Surrogate-model predictions

Formula, Symmetry, Case, Theory, Remark, Result
C, Fd-3m, Be on C's site next to Ga on C's site, surrogate HSE06, shallow levels aren't counted, ε(1+/0) − E_v 0.38 eV
θ-Al2O3, -, Ni(i)–I(O), ML-predicted HSE06, -, binding energy of the complex (isolated defects minus complex) for I(O)^1+ + Ni(i)^0 → (I(O)–Ni(i))^1+ 0.5 eV